Estimated by a model fitted to DFT

When the Y_Si–Zr_Si complex in beta-Si3N4 is calculated with ML-estimated HSE06, the binding energy E_b (Y_Si^+ + Zr_Si^0 → (Y_Si–Zr_Si)^+, energy released on pairing) is 0.4 eV.

We ran ML-predicted HSE06 on the Ca_Ga–V_O complex in β-Ga2O3 and found that its binding energy E_b (neutral pair from neutral constituents, energy released on pairing) is 2.38 eV.

We ran estimated HSE06 on N on Si's site next to interstitial Mn in 3C-SiC in F-43m and found that its binding energy E_b (N_Si^+ + Mn_i^+ → (N_Si–Mn_i)^2+, energy released on pairing) is 1.06 eV.

When Sc on Hf's site next to Si on Hf's site in monoclinic HfO2 in P21/c is calculated with estimated HSE06, the binding energy E_b (Sc_Hf^- + Si_Hf^+ → (Sc_Hf–Si_Hf)^0, energy released on pairing) is 0.54 eV.

We ran ML-predicted HSE06 on the Br_C–Cu_i complex in C in #227 and found that its binding energy E_b (neutral pair from neutral constituents, energy released on pairing) is 2.69 eV.

We ran surrogate HSE06 on the As_Si–Fe_Si complex in diamond cubic Si and found that its binding energy E_b (neutral pair from neutral constituents, energy released on pairing) is 0.33 eV.

We ran surrogate HSE06 on Nb on Be's site next to Te on O's site in wurtzite BeO in P63mc and found that its binding energy E_b (Nb_Be^- + Te_O^2- → (Nb_Be–Te_O)^3-, energy released on pairing) is 2.22 eV.

When the Ge_In–N_i complex in bixbyite In2O3 in #206 is calculated with estimated HSE06, the binding energy E_b (neutral pair from neutral constituents, energy released on pairing) is 1.25 eV.

We ran ML-HSE06 on the Hf_B–Sc_B complex in h-BN and found that its binding energy E_b (E_F = E_v + E_g/2, energy released on pairing) is 0.52 eV.

When the Mg_Zr–V_Zr complex in monoclinic ZrO2 is calculated with estimated HSE06, the binding energy E_b (neutral pair from neutral constituents, energy released on pairing) is 1.14 eV.

We ran ML-HSE06 on B on Ti's site next to Si on Ti's site in rutile TiO2 in P42/mnm and found that its binding energy E_b (neutral pair from neutral constituents, energy released on pairing) is 0.26 eV.

When Ge on W's site next to Nb on W's site in 2H-WSe2 in P63/mmc is calculated with ML-estimated HSE06, the binding energy E_b (Ge_W^0 + Nb_W^- → (Ge_W–Nb_W)^-, energy released on pairing) is -0.07 eV.

When the O_F–Si_Ca complex in fluorite CaF2 is calculated with surrogate HSE06, the binding energy E_b (E_F = E_v + E_g/2, energy released on pairing) is 2.48 eV.

We ran surrogate HSE06 on the F_O–Ta_Sc complex in bixbyite Sc2O3 and found that its binding energy E_b (n-type limit, E_F = E_c, energy released on pairing) is 0.56 eV.

We ran surrogate HSE06 on the Te_S–V_W complex in 2H-WS2 and found that its binding energy E_b (Te_S^0 + V_W^- → (Te_S–V_W)^-, energy released on pairing) is 1.12 eV.

We ran estimated HSE06 on the F_Te–La_Zn complex in ZnTe in #216 and found that its binding energy E_b (neutral pair from neutral constituents, energy released on pairing) is 2.17 eV.